Calculated results with some random noise added

| Formula | System | Functional | Ε(+2/+1) − E_V [eV] |
|---|---|---|---|
| bixbyite Y2O3 | Hf on the Y site paired with substitutional Hf on the Y sublattice | approximate HSE06 | 4.65 |